ML-HSE06 predicts that orthorhombic RbLuGeTeO7 (Ima2) has an ε∞ of 3.41. ML-r2SCAN gives trigonal Cs2La3VO3F10 (P-3m1) an ε∞ of 2.71. ML-r2SCAN gives monoclinic Ba3As4O13 (C2/c) an ε∞ of 2.87. ML-r2SCAN gives tetragonal copper indium aluminum telluride CuIn4AlTe8 (P-42m) an electronic part of the relative permittivity at the r²SCAN level of 9.4. ML-r2SCAN predicts that triclinic CdGa3AsSe4 (P1) has an ε∞ of 7.39. ML-r²SCAN+U and HSE06 predicts that monoclinic calcium manganese vanadium oxide CaMnV4O12 (C2/c) has an ε∞ of 3.84. ML-HSE06 predicts that monoclinic magnesium cadmium oxide Mg4CdO5 (C2/m) has an ε∞ of 3.34. ML-r²SCAN and r²SCAN+rVV10 gives orthorhombic Ca3SbP (Pnma) an ε∞ of 7.66.